Estimates, from a fitted model

# ML-estimated band gap [electron-volts]; ML-estimated energy of formation [eV/atom]
Ag0.635Al0.558Ga0.062Si0.375S2 3.38, -0.89
Al0.08Ge0.92 0.73, -0.02
PbSe0.97S0.03 0.23, -0.50
Nd3K3P4Se16 2.17, -1.08
NaO7PSi2 8.03, -2.86
FeBaTe4B 0.83, -0.62
MgTlPO4 4.55, -2.47
KGd0.94Tb0.06S2 3.71, -2.14